Approximate values: calculated results with some random noise added.

Evaluating the binding energy (Sc_Si⁻ + C_i⁰ ⇌ (Sc_Si-C_i)⁻, positive means attraction) for Sc substituting for Si neighboring a native C interstitial in 4H-SiC (P6_3mc, No. 186) with approximate HSE gives about 0.5 eV.
Question: For S substituting for O neighboring a native O interstitial in α-quartz SiO2 (P3_221, No. 154), what is the binding energy (S_O⁰ + O_i²⁻ ⇌ (S_O-O_i)²⁻, positive means attraction) in approximate r²SCAN? Answer: about 1.17 eV.
For Mg substituting for Al neighboring the O vacancy in alpha-Al2O3, we find the approximate HSE binding energy (EF at the CBM, positive means attraction) to be about -0.23 eV.
The approximate HSE value of the binding energy (Ge_Al⁻ + Hf_Al⁻ ⇌ (Ge_Al-Hf_Al)²⁻, positive means attraction) for Ge substituting for Al neighboring Hf substituting for Al in wurtzite AlN is about 1.29 eV.
Within the approximate HSE approximation, the binding energy (C_Si⁺ + Na_i⁺ ⇌ (C_Si-Na_i)²⁺, positive means attraction) for C substituting for Si neighboring a Na interstitial defect in alpha-quartz SiO2 (remark: C_Si–Na_i can rearrange into a lower defect) takes the value -0.76 eV.
This section concerns a vacancy of Ca next to a vacancy of Ca in CaF2 (Fm-3m) (remark: the host may rearrange around v_Ca–v_Ca(-1); the host may rearrange around v_Ca(0)), whose binding energy (V_Ca⁻ + V_Ca⁰ ⇌ (V_Ca-V_Ca)⁻, positive means attraction) in approximate r²SCAN is about 1.26 eV.
The binding energy (B_Si⁺ + N_O⁺ + h⁺ ⇌ (B_Si-N_O)³⁺, positive means attraction) that approximate HSE assigns to B substituting for Si neighboring N substituting for O in quartz (SiO2) (P3_221, No. 154) (remark: B_Si–N_O(+3) may not be converged; the host may rearrange around B_Si–N_O(+3)) is 3.14 eV.
We report the approximate HSE binding energy (EF at midgap, positive means attraction) for Al on Ge's site next to Sn on Ge's site in diamond-cubic Ge (Fd-3m) as about -0.28 eV.
In this work, the binding energy (EF at midgap, positive means attraction) for the Ca vacancy neighboring the F vacancy in fluorite CaF2 at the approximate HSE level is about 1.18 eV.
For the binding energy (EF at the CBM, positive means attraction) for Mg substituting for Hf neighboring Mg substituting for Hf in ZrHfO4 (Pc, No. 7, compositionally ordered alloy) (remark: Mg_Hf–Mg_Hf(-4) can rearrange into a lower defect; Mg_Hf–Mg_Hf(-4) may not be converged), the approximate HSE value is about -0.66 eV.
For reference, the approximate r²SCAN binding energy (Be_Ga⁻ + Sn_Ga⁺ ⇌ (Be_Ga-Sn_Ga)⁰, positive means attraction) for Be on Ga's site next to Sn on Ga's site in zinc-blende GaAs (F-43m) is about -0.05 eV.
Approximate r²SCAN binding energy (C_O⁴⁺ + Ge_In⁺ ⇌ (C_O-Ge_In)⁵⁺, positive means attraction) for C substituting for O neighboring Ge substituting for In in c-In2O3 (remark: the host may rearrange around C_O–Ge_In(+5); C_O–Ge_In(+5) may not be converged; the host may rearrange around C_O(+4)): about -0.49 eV.
The value we adopt for the approximate HSE binding energy (F_O⁺ + H_i⁻ ⇌ (F_O-H_i)⁰, positive means attraction) of F substituting for O neighboring a H interstitial defect in rhombohedral AlLaO3 (R-3c, No. 167) is 0.65 eV.
